Estimates, from a fitted model

# ML-estimated Young's modulus [gigapascals]
Ge2N2S 124
SrAl4Se7 50
Ta$_{0.75}$Zr$_{0.25}$C$_{0.994}$ 492
SrMn$_2$Si$_{1.46}$Ga$_{0.54}$ 116
Ge$_2$Nb$_2$O 180
C2CoNd 200
Mn$_{2.33}$Fe$_{0.67}$Mg 139
NbC$_{0.9062}$Ir$_{0.0578}$ 402
Si0.046Ge0.945Sn0.0018Mn0.0072 109
AlCuC$_4$N$_4$ 19.0
K2Ge2O5 59
YTiV 73
Tm$_2$SrS$_4$ 90
Ba$_{0.2}$Sr$_{0.8}$FeO$_{2.5}$ 152
CrCoPt 268
Mg$_{0.7}$Al$_{0.1275}$Pt$_{0.0225}$Li$_{0.15}$B$_2$ 265
Ta0.24V0.76C 474
Hf$_4$ZrC$_4$N 451
Nd$_2$Co$_2$Si$_2$C (C2/m) 157
Al$_5$ReNi$_4$ 219
GaFe$_3$Sb 135
VSnMo2 257
Pt$_{5.17}$Rh$_{0.83}$ 188
TaC0.799Ni0.141 385